# Approximate values from a learned model for known or invented materials

With ML-r2SCAN+rVV10, we obtain for PuFBrCl (space group P2_1, No. 4) a volume of 24 Å³/atom.

Calculations on Ag3Lu2Ge (space group Fmmm, No. 69) with ML-r2SCAN yield a volume of 20 Å³/atom.

With ML-r2SCAN, we obtain for Rh4RuAl6MnCa (space group P4/mmm, No. 123) a volume of 15 Å³/atom.

Calculations on WGe2O7 (space group C2, No. 5) with ML-r2SCAN+rVV10 yield a volume of 13 Å³/atom.

With ML-r2SCAN+rVV10, we obtain for RuBiCoSc (space group I4/mmm, No. 139) a volume of 17 Å³/atom.

Calculations on AlPS3O13 (space group P-3m1) with ML-rev-vdW-DF2 yield a volume of 13 Å³/atom.

Calculations on CdLa3LiO6 (space group R-3c, No. 167) with ML-r2SCAN0 yield a volume of 14 Å³/atom.

Calculations on In7Zr14C8 (space group P6_3/mmc, No. 194) with ML-r2SCAN yield a volume of 18 Å³/atom.